| Compound | Symmetry | Method | Largest longitudinal d [pC/N] |
|---|---|---|---|
| tetragonal Zr2Pt2GaSb | I-42d, #122 | ML-r2SCAN | 1.2 |
| NbIBrO | C2 | ML-r2SCAN | 46.6 |
| triclinic SrSiB2S6 | P1, #1 | ML-r2SCAN | 11.0 |
| tetragonal HfBe8Sn7As16 | I-4, #82 | ML-r2SCAN | 0.9 |
| orthorhombic SrCd2(BO3)2 | P212121, #19 | ML-r2SCAN | 1.7 |
| monoclinic Au3AsSSe3 | Cm, #8 | ML-r2SCAN | 14.9 |
| Al4Sb3As | P-43m | ML-r2SCAN+rVV10 and r2SCAN | 1.3 |
| orthorhombic CdBe3O4 | Pmn21, #31 | ML-r2SCAN | 4.2 |
| AgInGeS4 | I-4 | ML-r2SCAN+rVV10 and r2SCAN | 7.4 |
| monoclinic Ba3CaMg4F16 | Cm, #8 | ML-r2SCAN | 14.8 |
| tetragonal LiGaGeSe4 | I-4, #82 | ML-r2SCAN+rVV10 and r2SCAN | 2.2 |
| tetragonal Be2SnSe4 | I-4, #82 | ML-r2SCAN+rVV10 and r2SCAN | 2.0 |
| monoclinic Zn16Te3Se9S4 | P21, #4 | ML-r2SCAN | 0.6 |
| triclinic Hf9VO20 | P1, #1 | ML-r2SCAN+U and HSE06 | 4.2 |
| Sr16LaY7Ga8Se40 | Cmc21 | ML-r2SCAN+rVV10 and r2SCAN | 2.4 |
| rhombohedral Ge2SeS | R3m, #160 | ML-r2SCAN+rVV10 and r2SCAN | 64.9 |
| trigonal BaAlGeH | P3m1, #156 | ML-r2SCAN | 4.1 |
| rhombohedral Mg2HfPbO6 | R3, #146 | ML-r2SCAN | 3.4 |
| triclinic Zr9GaO20 | P1, #1 | ML-r2SCAN+U and HSE06 | 5.9 |
| monoclinic Ra3SrMg4F16 | Cm, #8 | ML-r2SCAN | 13.1 |
| orthorhombic K2Zr2O7 | Cmc21, #36 | ML-r2SCAN | 9.8 |
| tetragonal Zn2TeS | P-4m2, #115 | ML-r2SCAN | 0.6 |
| orthorhombic CaZn2(BO3)2 | P212121, #19 | ML-r2SCAN | 2.0 |
| wurtz-stannite Ag2ZnSiS4 | - | ML-r2SCAN | 6.0 |